crystal	symmetry	case	method	remark	result
Ca4Sn4S3O9	C2, No. 5	pair of Ca_Sn and Sn_Ca antisite defects, charge: 0	ML-r²SCAN	-	energy required to interchange two atoms on nearby lattice sites 1.74 eV
amorphous 45.9TeO2–36.5ZnO–17.6Al2O3 (mol%)	-	-	ML-r2SCAN+rVV10	a learned potential made the glass	mass density 4.92 g/cm3
Li2GeSe3 (100) surface	Cmc21, No. 36	-	ML-r2SCAN+rVV10	-	ionisation energy 5.90 eV
Ca2C3	C2/m, No. 12	-	ML-r²SCAN	-	r2SCAN electronic dielectric constant 6.66
IAsS bilayer	-	-	ML-r2SCAN+rVV10	this method failed a lab check	work of separation W_sep 0.254 J m⁻²
Y15Mg5In9Pt6	Pm	-	ML-r²SCAN	-	plasma energy 2.01 eV
Be3B7N7Te3	P1	at 300 K	ML-r²SCAN	-	κ_L (isotopically pure) 49 W/mK
TlPdPaSe3	Cmcm, No. 63	-	ML-r²SCAN	-	shear modulus μ 16.0 GPa
amorphous La57Al19Y16Fe8 oxide	-	-	ML-r2SCAN with HSE06's shift	a learned potential made the glass; this method failed a lab check	estimated E_Tauc 4.67 eV
amorphous Te46Se28Ti17Al9 oxide	-	-	ML-r2SCAN with HSE06's shift	a learned potential made the glass; this method failed a lab check	estimated E_Tauc 3.72 eV
SrSnO3/Ba0.5Sr0.5Zr0.75Sn0.25O3 heterostructure (substrate: PbZrO3(001))	-	-	an ML model of a dielectric-dependent hybrid + SOC	this method failed a lab check	valence band offset E_v(SrSnO3) − E_v(Ba0.5Sr0.5Zr0.75Sn0.25O3) -0.04 eV
Td-MoTe2–monolayer SnSe interface	-	-	ML-r2SCAN+rVV10	-	unrelaxed interfacial cleavage energy 0.36 J m⁻²